# Learned estimates of DFT results (not calculations)

Calculations on the (110) surface of CaHg2Cl6 [P42/mnm] (from the bulk band edges) with ML-hybrid DFT (HSE06) yield an IP of 8.36 eV.
Calculations on the (210) surface plane of LaNiZn [No. 62] with ML-DFT (r2SCAN) yield an electron work function of 3.08 eV.
With ML-DFT (r2SCAN), we obtain for La2Sc9Sn6GePd4 [No. 187] a ħω_p of 2.05 eV.
Calculations on a β-Ga2O3/β-Al1.25Ga0.75O3 heterostructure grown on β-Al0.5In0.5GaO3(−201) with an ML model of a dielectric-dependent hybrid+SOC (remark: this method failed a lab check) yield a barrier height for electrons going from the first layer to the second layer of 0.99 eV.
With ML-DFT (r2SCAN), we obtain for Ca9Ti4MoSe14O6 [No. 63] an estimated band gap of 0.37 eV.
With ML-HSE06+D3, we obtain for Fe(SeO4)(OH) [No. 19] an estimated band gap of 3.89 eV.
Calculations on LiLuCl4 [No. 13] with ML-G0W0 with spin-orbit coupling yield an estimated band gap of 7.99 eV.
Calculations on YCoGeO5 [No. 55] with ML-DFT-PBEsol yield a B0 of 200 GPa.